Estimates for ideal, clean interfaces

P63/mmc Ru(10-10) on I4/mmm Bi2O2Te(103) by ML-predicted r2SCAN+rVV10 (remark: this method failed a lab check: work of separation) -> work of separation 2.21 J/m²
NiSb2(010) with a HfTe2(0001) overlayer by ML-predicted r2SCAN+rVV10 -> work of separation 0.35 J/m²
Pm-3m Ti3AlN(110) on C2/m TaSb2(001) by ML-predicted r2SCAN+rVV10 -> work of separation 3.63 J/m²
Ba2ZrO4(001) with an Ag2BaS2(10-11) overlayer by ML-predicted r2SCAN+rVV10 -> work of separation 0.84 J/m²